Mn₄In₁₁ (P1̄), migration of the In vacancy, path: the easiest by ML-r2SCAN on a learned potential's paths => Em 0.43 eV
Ra2InAlO5 (P63/mmc), O migration by the vacancy mechanism, charge: -2, path: the easiest by ML-r2SCAN on a learned potential's paths => Em 0.57 eV
layered perovskite strontium pyroniobate (Cmc2₁), migration of the Sr vacancy, ion charge: 2, path: the easiest by ML-HSE06 on a learned potential's paths => Em 2.30 eV
MgAs2F12 (P-1), Mg migration by the vacancy mechanism, charge: 2, path: the easiest by ML-r2SCAN+rVV10 on a learned potential's paths => Em 1.75 eV
zinc hexafluoroantimonate (ZnSb₂F₁₂) (P1̄), migration of the F vacancy, ion charge: -1, path: the easiest by ML-HSE06 on a learned potential's paths => Em 0.57 eV
ordered InAs₀.₈₇₅P₀.₁₂₅ (F4̄3m), migration of the In vacancy, ion charge: 3, path: the easiest by ML-HSE06 on a learned potential's paths => Em 1.70 eV
cadmium sulfide (CdS) (Cc), interstitial S (Sᵢ) diffusion, path: the easiest by ML-r2SCAN+rVV10 on a learned potential's paths => Em 0.43 eV
ordered ZrGe₀.₅Si₀.₅ (P2₁/m), migration of the Ge vacancy, path: the easiest by ML-r2SCAN on a learned potential's paths => Em 0.91 eV
VRh3 (I4/mmm), Rh migration by the vacancy mechanism, path: the easiest by ML-r2SCAN on a learned potential's paths => Em 1.72 eV
ZnMnSeS (R3m), migration of the Se vacancy, ion charge: 1, path: the easiest by ML-HSE06 on a learned potential's paths => Em 1.39 eV
MnVInRuO₇ (R3̄), migration of the Mn vacancy, ion charge: 1, path: the easiest by ML-HSE06 on a learned potential's paths => Em 1.34 eV
Mg₂HgSSe₂ (Cmc2₁), migration of the Mg vacancy, ion charge: 2, path: the easiest by ML-HSE06 on a learned potential's paths => Em 0.73 eV
barium selenide (BaSe) (Fm3̄m), migration of the Se vacancy, ion charge: -2, path: the easiest by ML-HSE06 on a learned potential's paths => Em 1.58 eV
Zn2CuW3O9 (R-3), O migration by the vacancy mechanism, path: the easiest by ML-r2SCAN+U on a learned potential's paths => Em 1.10 eV
SrTa4S8 (C2/m), Ta migration by the interstitial mechanism, charge: 2, path: the easiest by ML-r2SCAN+rVV10 on a learned potential's paths => Em 1.30 eV
HgZnSeS (I2₁2₁2₁), interstitial Se (Seᵢ) diffusion, ion charge: 2, path: the easiest by ML-r2SCAN on a learned potential's paths => Em 0.27 eV